Estimates from a network trained on simulations for materials that may not exist.

With ML-r2SCAN meta-GGA, we obtain for ordered MgTe0.0625S0.9375 (I-43m, no. 217) (300 K) a lattice thermal conductivity of 10 W/(m K).
With ML-r2SCAN meta-GGA, we obtain for Mn2AlCr3S8 (Pn-3m) (at 300 K) a lattice thermal conductivity of 16 W/(m K).
Calculations on YMoN3 (R3c, no. 161) (300 K) with ML-r2SCAN meta-GGA yield a lattice thermal conductivity of 6 W/(m K).
Calculations on SrMg4O5 (Immm) (at 300 K) with ML-r2SCAN meta-GGA yield a lattice thermal conductivity of 5 W/(m K).